Surrogate-model predictions

Compound, Method, Remark, Work of separation W_sep [J/m2]
monoclinic MoO2(100) on top of cubic LuPd(111), ML-predicted r2SCAN+rVV10, -, 2.4
cubic TaN(100) on top of orthorhombic CaBr2(010), ML-predicted r2SCAN+rVV10, this method failed a lab check: work of separation, 0.4
Pnnm PtGe2(110) on Ama2 Sr2SnS4(100), ML-predicted r2SCAN+rVV10, this method failed a lab check: work of separation, 0.6
trigonal CaMg2As2(10-11) on top of tetragonal AgTcO4(101), ML-predicted r2SCAN+rVV10, -, 1.1
zircon-type CaCrO4(101) on top of TiSi2-type RuAl2(111), ML-predicted r2SCAN+rVV10, -, 2.1
fcc Au(100) on top of tetragonal AgGaSe2(103), ML-predicted r2SCAN+rVV10, this method failed a lab check: work of separation, 1.2
hexagonal AlB2(0001) on top of hexagonal BeO(0001)B, ML-predicted r2SCAN+rVV10, this method failed a lab check: work of separation, 1.3
P63/mmc V2GaC(0001) on Pm-3m MgPd(110), ML-predicted r2SCAN+rVV10, -, 3.6
CsCl-type PrCd(100) on top of fcc Ag(111), ML-predicted r2SCAN+rVV10, -, 1.9
orthorhombic AlGaN2(110) [wurtzite (10-10)] on top of hexagonal MoTe2(0001), ML-predicted r2SCAN+rVV10, -, 0.5
PbFCl-type LaSF(001) on top of orthorhombic LaOS(111), ML-predicted r2SCAN+rVV10, -, 0.6
Tl(0001) on top of GeO2(0001) (quartz structure), ML-predicted r2SCAN+rVV10, this method failed a lab check: a work of adhesion's change between two substrates, 0.5
P-3m1 BaMg2Sb2(0001) on Fm-3m Li2O(111), ML-predicted r2SCAN+rVV10, -, 0.6
Pm-3n Nb3Te(111) on I-4 Ni3P(110), ML-predicted r2SCAN+rVV10, -, 3.4
hexagonal Zr(10-11) on top of tetragonal CuGaS2(101), ML-predicted r2SCAN+rVV10, this method failed a lab check: work of separation, 2.8
hexagonal TiB2(0001) on top of orthorhombic Gd3NbO7(111), ML-predicted r2SCAN+rVV10, this method failed a lab check: work of separation, 2.9
P6/mmm HfB2(0001) on Fm-3m HgF2(110), ML-predicted r2SCAN+rVV10, this method failed a lab check: work of separation, 5.5
tetragonal W5Si3(100) on top of tetragonal LaOF(101), ML-predicted r2SCAN+rVV10, this method failed a lab check: work of separation, 1.3
cubic Ca(110) on top of hexagonal LaZn5(0001), ML-predicted r2SCAN+rVV10, -, 1.8
hexagonal Ru2B3(10-10) on top of cubic VH2(110), ML-predicted r2SCAN+rVV10, -, 3.7
Pm-3m NiAl(110) on Fm-3m HoS(100), ML-predicted r2SCAN+rVV10, -, 1.6
rhombohedral BaTiO3(11-20) on top of orthorhombic BiInO3(100), ML-predicted r2SCAN+rVV10, -, 2.3
hcp Os(10-10) on top of half-Heusler ZrCoBi(110), ML-predicted r2SCAN+rVV10, this method failed a lab check: work of separation, 3.9
hexagonal Pr(0001) on top of cubic Fe(110), ML-predicted r2SCAN+rVV10, -, 3.2